A fitted model's guesses

Compound, Space group, Method, Single-crystal elastic constant C44 [GPa]
BaLa2Ni, R-3m, ML-DFT-r2SCAN, 6.9